Machine-learning estimates for materials that may not exist

According to ML-r2SCAN, Mg2ScSbTe6 (space group R3) has a position of the strongest infrared absorption band of 177 cm^-1. According to ML-r2SCAN+U and HSE06, Hg3CrO6 (space group Cmc21) has a position of the strongest infrared absorption band of 810 cm^-1. According to ML-r2SCAN+U and HSE06, Mg3V3O4F7 (space group Pna21) has a position of the strongest infrared absorption band of 529 cm^-1. At the ML-r2SCAN level, BaSc5Bi3Te3O22 (space group P-1) shows a position of the strongest infrared absorption band of 404 cm^-1. At the ML-r2SCAN+U and HSE06 level, Rb3Ni(CO3)(PO4) (space group P21/m) shows a position of the strongest infrared absorption band of 1345 cm^-1. According to ML-r2SCAN+rVV10 and r2SCAN, NaBiSnS4 (space group Imma) has a position of the strongest infrared absorption band of 168 cm^-1. At the ML-r2SCAN level, CsSi(Sb2O7)F (space group P21) shows a position of the strongest infrared absorption band of 877 cm^-1. According to ML-r2SCAN+U and HSE06, BaSr7Mn3Ti5O24 (space group Cm) has a position of the strongest infrared absorption band of 163 cm^-1. At the ML-r2SCAN+U and HSE06 level, SrMnF5 (space group C2/c) shows a position of the strongest infrared absorption band of 581 cm^-1. At the ML-r2SCAN+rVV10 and r2SCAN level, As4Se3S3 (space group Pmc21) shows a position of the strongest infrared absorption band of 83 cm^-1. At the ML-r2SCAN level, Ba9La3Zr2Ga3Se22 (space group P1) shows a position of the strongest infrared absorption band of 165 cm^-1. According to ML-r2SCAN, Ti(PO4)F (space group C2/c) has a position of the strongest infrared absorption band of 958 cm^-1.